Output of a DFT surrogate.

## SbAsO3 (P2_1/c)
ML-r2SCAN+D4 results
static permittivity: 9